Crystal; Symmetry; Method; ΔE_N (RPBE) [eV]
Sr2GaSn(211) surface; Amm2; ML-RPBE; -0.25